Estimated by a model fitted to DFT

When the 1NN complex of substitutional Na on the Si site with As at a site normally held by Si in α-quartz SiO2 (space group P3221) is calculated with ML-HSE06 (remark: shallow levels aren't counted), the -1/-2 ionization level above the VBM is 3.15 eV. We ran estimated HSE06 on a nearest-neighbor pair of a missing O atom and I on the O site in m-HfO2 (remark: shallow levels aren't counted) and found that its ε(+2/+1) referenced to the valence band edge is 3.93 eV. We ran ML-predicted HSE06 on the nearest-neighbour configuration of Se on the N sublattice and Na on the Al sublattice in wurtzite AlN (space group P63mc) (remark: shallow levels aren't counted) and found that its +2/+1 level, VBM-referenced is 0.9 eV. When Fe substituting for Ga paired with Y substituting for Ga in α-GaN is calculated with ML-HSE06 (remark: shallow levels aren't counted), the 0/-1 level, VBM-referenced is 2.7 eV.